ML-HSE06 on a learned potential's paths gives Ba vacancy (V(Ba)) diffusion in monoclinic Ba2Bi2O5 [P21/c, monoclinic] (ion charge: 2, path: the easiest) an activation energy for migration of 1.02 eV.
ML-r2SCAN+rVV10 predicts that RbHoSe2 (10-14) [R-3m] covered by CdS (110) [F-43m] (remark: this method failed a lab check) has a work of separation of 0.62 J m-2.
ML-r2SCAN+rVV10 gives amorphous Ti82Te18 oxide (remark: a learned potential made the glass) a volumetric mass density of 4.25 g cm⁻³.
ML-r²SCAN predicts that MgTi4Ir5 [P4/mmm] has a formation energy from the elements of -0.86 eV/atom.